amorphous Ta88Zn12 oxide by ML-r2SCAN+rVV10 (remark: a learned potential made the glass) -> ρ 7.47 g/cc
a-Fe₉₁B₅Co₄ by ML-DFT-r2SCAN (remark: a learned potential made the glass) -> ρ 7.60 g/cc
amorphous Si68Ir32 oxynitride with 6% N by ML-r2SCAN+rVV10 (remark: a learned potential made the glass) -> ρ 4.02 g/cc
melt-quenched amorphous La₂O₃–HfO₂–PbO (37 mol% La₂O₃, 56.2 mol% HfO₂, 6.8 mol% PbO) by ML-r2SCAN+rVV10 (remark: a learned potential made the glass) -> ρ 7.59 g/cc
melt-quenched amorphous Ge₀.₇₂Al₀.₁₇La₀.₁₁O₁.₁₇N₀.₄₆ by ML-r2SCAN+rVV10 (remark: a learned potential made the glass) -> ρ 4.63 g/cc
melt-quenched amorphous HfO₂-La₂O₃-Ta₂O₅ (molar ratio 94.2:3.7:2.1) by ML-r2SCAN+rVV10 (remark: a learned potential made the glass) -> ρ 9.23 g/cc
melt-quenched amorphous Al₂O₃–HfO₂–La₂O₃–In₂O₃ (28.7 mol% Al₂O₃, 45 mol% HfO₂, 14 mol% La₂O₃, 12.4 mol% In₂O₃) by ML-r2SCAN+rVV10 (remark: a learned potential made the glass) -> ρ 6.39 g/cc
amorphous Fe63B23Co14 by ML-DFT-r2SCAN (remark: a learned potential made the glass) -> ρ 7.46 g/cc
melt-quenched amorphous SiO₂–P₂O₅–K₂O (83.7 mol% SiO₂, 8.7 mol% P₂O₅, 7.6 mol% K₂O) by ML-r2SCAN+rVV10 (remark: a learned potential made the glass) -> ρ 2.26 g/cc
melt-quenched amorphous ZrO₂–Al₂O₃–SiO₂ (54.1 mol% ZrO₂, 25.8 mol% Al₂O₃, 20.1 mol% SiO₂) by ML-r2SCAN+rVV10 (remark: a learned potential made the glass) -> ρ 4.13 g/cc
melt-quenched amorphous Te₇₇Ge₂₂As₁ by ML-r2SCAN+rVV10 (remark: a learned potential made the glass) -> ρ 5.43 g/cc
melt-quenched amorphous La₂O₃-SiO₂ (molar ratio 85.2:14.8) by ML-r2SCAN+rVV10 (remark: a learned potential made the glass) -> ρ 6.05 g/cc